Estimates, from a fitted model

For each compound: ML-estimated band gap [eV]; ML-estimated volume per atom [Å³ per atom]; ML-estimated formation enthalpy [eV/atom]; ML-estimated point of fusion [kelvins]; ML-estimated static permittivity
K4TcAg2H6O6, 2.64 14.22 -1.2 737 8.1
AlAs0.15Sb0.85, 1.59 27.9 -0.31 1316 11.7
GdV2SbO8, 2.12 13.00 -2.6 1602 14.3
B0.9Al0.1P, 2.08 12.64 -0.52 2116 9.6
Pd0.8Ni0.2Sb2Se4, 0.68 25.1 -0.30 839 40.2
Sc2ZnO4, 5.06 11.83 -3.3 2346 13.3
RbSm2Ag3Se4.7O0.3, 1.67 25.3 -1.3 1340 15.8
Ba2Cu(ClO)2 (No. 139), 2.07 20.0 -2.4 1334 9.4
Na2Se4I4O19, 4.00 15.32 -0.79 713 11.1
MgAg2SnSe4, 1.53 26.7 -0.56 1119 9.2
Ge0.2Si0.8SbTe3, 0.59 31.3 -0.16 797 63
MgAlInTe4, 1.92 32.9 -0.66 1131 10.1
Cs2AgBiBr5.8I0.2, 2.17 36.5 -1.2 814 13.0
Hg3AsN4I, 1.85 19.90 0.27 828 14.2
K2CeP2 (P-3m1), 1.14 29.7 -1.0 1286 14.0
Zn6H12Pt6O24 (No. 148), 2.63 9.30 -1.1 1050 10.5
Ba2MgAs2, 1.18 31.7 -1.2 1529 17.6
Cd0.95Hg0.05Te (No. 216), 1.29 33.3 -0.48 1261 10.7
KBS3, 3.19 22.4 -0.8 691 7.0
Cs0.99Rb0.01Pb2Cl5, 4.47 30.2 -1.5 765 22.9
CuGa4As4O, 1.05 20.1 -0.57 1276 14.5
Ag2CdSiS4, 2.72 21.9 -0.57 1206 8.6
Ag2WSe0.2S3.8, 2.05 24.2 -0.36 844 7.2
SrLa2N6O13, 3.49 13.47 -1.3 871 7.7